Estimated by a model fitted to DFT

* Pnma LaAsTe(101) covered by P4/mmm Ba2Nb5O9(001): surrogate r²SCAN+rVV10 (remark: this method failed a lab check: work of separation) work of separation W_sep 0.97 J/m^2
* P6_222 NbGe2(10-10) covered by Pnma PdGe(111): surrogate r²SCAN+rVV10 work of separation W_sep 2.56 J/m^2
* P4mm BaTiO3(100) covered by Pnma SrHfO3(101): surrogate r²SCAN+rVV10 work of separation W_sep 3.1 J/m^2
* I4/mmm Ca4Bi2O(001) covered by I-42m Cu2ZnGeS4(001): surrogate r²SCAN+rVV10 work of separation W_sep 0.82 J/m^2
* R3c BiAlO3(11-20) covered by I4/m Nb5Te4(110): surrogate r²SCAN+rVV10 (remark: this method failed a lab check: work of separation) work of separation W_sep 1.02 J/m^2
* P-3m1 Ti2O(0001) covered by Pm-3m TmMg(100): surrogate r²SCAN+rVV10 work of separation W_sep 3.37 J/m^2
* Fm-3m Co(111) covered by Fm-3m DyH2(111): surrogate r²SCAN+rVV10 work of separation W_sep 2.48 J/m^2
* Rh(111)–Ni2Si(100) (Co2Si type) interface: surrogate r²SCAN+rVV10 (remark: this method has passed no lab check, and failed one on pairs that react) work of separation W_sep 4.3 J/m^2